Estimates, from a fitted model

Columns: ML-estimated band-gap energy [electron volts]; ML-estimated enthalpy of formation [eV/at.]
Eu2S3 = 1.7 -2.18
Na0.21K0.79AsSe2 (Cc) = 1.9 -0.66
WS0.6Se1.4 = 1.7 -0.71
Ni0.9Fe0.1O = 3.7 -1.30
Ba0.2Ca0.8TiO3 = 3.4 -3.46
tetragonal K2VAg2S4 (P42/mcm, tetragonal) = 1.8 -0.90
K3WBrO4 = 4.9 -2.25
Cr0.02Ga0.98CuSe2 = 1.6 -0.57